# Output of a DFT surrogate for known or invented materials (not calculations)

[ML-r2SCAN with HSE06's shift] melt-quenched amorphous Ge29Ga23Te41Se7 (remark: a learned potential made the glass; this method failed a lab check): estimated Tauc gap = 0.71 eV
[ML-r2SCAN+rVV10] monoclinic PbAl2Cl8 (C2/c), (10-1) surface: ionization potential = 8.18 eV
[ML-r2SCAN with hybrid band edges] Y0.9Zr0.1O1.55/4H-SiC (remark: a learned potential made the glass; this method failed a lab check): electron barrier = -0.04 eV
[ML-r2SCAN, quasi-harmonic to first order] hexagonal TaB2 (P63/mmc): mean linear thermal expansion at 300 K by r2SCAN = 5.9 10⁻⁶/K
[ML-r²SCAN] Li4PbS4 (Pnma): electronic permittivity = 4.76
[ML-HSE06] rhombohedral Ba3(BO3)2 (R-3c), (01-12) surface, from the bulk band edges: ionization potential = 5.29 eV
[an ML model of a dielectric-dependent hybrid + SOC] Ba0.5Ca0.5Hf0.25Sn0.75O3/Sr0.5Pb0.5TiO3 heterojunction, coherently strained to (001)-oriented K0.5Ag0.5TaO3 (remark: this method failed a lab check): hole barrier from the first layer into the second = -1.74 eV
[ML-r2SCANh] monoclinic SrDy6Ti8O26 (C2): static permittivity = 44.1
[ML-r²SCAN] trigonal Ce3Sm2P10Rh10 (P3m1): plasma frequency = 1.92 eV
[ML-r2SCAN+rVV10] Nb2PtS6 bilayer (remark: this method failed a lab check): work of separation = 0.352 J/m²
[ML-r²SCAN] trigonal Y3Ag2Ga (P-3m1): bulk modulus = 72 GPa
[ML-r2SCAN+rVV10 with HSE06 band edges] ZrGeTe4 (010) (Cmc21) on Si (111) (Fd-3m): valence offset (film less substrate) = 0.29 eV
[ML-r2SCAN+U] PbAlRuO6 (P312), (0001) surface, from the bulk band edges: ionization potential = 6.35 eV
[ML-r2SCAN+rVV10] monoclinic Ba3NSe (C2/c), (11-1) surface: work function = 2.35 eV
[ML-r2SCAN+rVV10] AgCd2GaS4 (010) (Pmn21)/V2AlC (0001) (P63/mmc) interface (remark: this method failed a lab check): work of separation = 2.81 J/m²
[ML-r2SCAN+rVV10] rhombohedral Bi (R-3m), dilute limit of Al doping: heat of solution from its element = 0.83 eV
[ML-r2SCAN with HSE06 band edges] Zr2Si on GaAs(110) (remark: this method failed a lab check): electron barrier = 0.49 eV
[ML-r2SCAN+rVV10] KLuS2 (10-14) (R-3m)/TiAl (001) (P4/mmm) interface, coincidence cell 2 (remark: this method failed a lab check): work of separation = 1.69 J/m²
[ML-r²SCAN] orthorhombic MgTi2O5 (Cmcm), temp. 300 K: isotopically pure lattice thermal conductivity = 8.8 W/(m K)
[ML-r²SCAN] hexagonal HfSe (P63/mmc): energy of formation = -1.18 eV per atom
[ML-HSE06] trigonal SrCaMoF6 (P-31c), (10-12) surface, from the bulk band edges: ionization potential = 5.19 eV
[ML-PBEsol] rhombohedral TiV4Ta3 (R-3m), (12-38) surface: work function = 3.91 eV
[ML-r2SCAN with HSE06 band edges] RhSi on α-Ga2O3 (0001) (remark: this method failed a lab check): electron barrier = 0.80 eV
[ML-r2SCAN+rVV10] bilayer Y2Te2S (remark: this method failed a lab check): work of separation = 0.271 J/m²
[ML-DD-RSH-CAM] monoclinic Nd2OS2 (P21/c), Va(S) (remark: further charges may be stable; 4f levels left out): transition level above valence band (+1/0) = 3.03 eV
[ML-r²SCAN] cubic Zr3Rh (Pm-3n): bulk modulus = 125 GPa
[ML-r2SCAN+U] orthorhombic CuMg24Zn4V3O32 (Immm): shear modulus = 116 GPa
[ML-HSE06] rhombohedral WSeS (R3m), Br(Se) (remark: further charges may be stable): transition level above valence band (0/-1) = 1.53 eV
[ML-r²SCAN] trigonal SbY2O4F (P32): electronic permittivity = 4.01
[ML-HSEsol] trigonal ordered Ga0.2Al0.8As (P3m1): estimated band gap = 1.93 eV
[ML-r2SCAN+rVV10] melt-quenched amorphous Sn8Si65Te27 (remark: a learned potential made the glass): formation energy = 0.10 eV/atom
[an ML model of the study of adsorption in HSE06 (starting from r2SCAN's structures)] monoclinic Mo2Mn4Zn3C3 (C2/c), (001) surface: adsorption energy of N by HSE06 = -0.25 eV